Crystal & Symmetry & System & Theory & Remark & Result \\
\hline
triclinic C$_{10}$H$_{16}$N$_{6}$S & P$\bar{1}$ & - & ML-r2SCAN+rVV10 & - & average electron effective mass 6.0 m_e \\
amorphous As51S49 & - & - & an ML model of a learned potential & - & mass density (ρ) 3.25 g/cc \\
(01$\bar{1}$8)-oriented rhombohedral Tl$_{2}$BiInSe$_{4}$ surface & R$\bar{3}$m & - & ML-DFT-r2SCAN & - & IP 4.90 eV \\
monoclinic Mg$_{16}$Cu$_{7}$Bi$_{2}$As$_{7}$O$_{47}$ & P2$_{1}$ & - & ML-DFT-HSE06 & - & formation enthalpy -1.73 eV atom⁻¹ \\
a-S$_{74}$As$_{18}$Te$_{8}$ & - & - & ML-DFT-r2SCAN & a learned potential made the glass & static dielectric constant 8.0 \\
amorphous Zr69Te31 oxide & - & - & ML-DFT-r2SCAN & a learned potential made the glass & static dielectric constant 20.4 \\
monoclinic TlAgZrS$_{3}$ & Cm & temperature: 300 & ML-DFT-r2SCAN & - & isotope-pure κ$_{ph}$ at T = 300 K, averaged over directions (BTE, r2SCAN) 0.69 W m⁻¹ K⁻¹ \\
rhombohedral Ca$_{7}$Y$_{2}$O$_{10}$ & R$\bar{3}$m & - & ML-r2SCAN+rVV10 & - & elastic shear modulus 72 GPa \\